1. β-Al0.75In0.25GaO3–β-Al1.25In0.5Ga0.25O3 heterointerface, pseudomorphic on β-Al2O3(−201): an ML model of a dielectric-dependent hybrid + spin-orbit coupling (remark: this method failed a lab check) conduction band offset ΔEc (positive if lower in β-Al0.75In0.25GaO3) 0.04 eV
2. monoclinic CeNa3F7 [No. 8], at 300 K: ML-r²SCAN κ_lat without phonon-isotope scattering 1.11 W/(m K)